Crystal & Space group & Case & Theory & Result \\
\hline
Si₀.₅₃Ta₀.₄₃Y₀.₀₄O₁.₂₈₇N₀.₆₀₆ glass & - & - & an ML model of a learned potential & mass per unit volume 5.05 g/cm³ \\
indium antimonide(2 1 0) surface & F4̄3m & from the bulk band edges & ML-DFT (r2SCAN) & IP 4.55 eV \\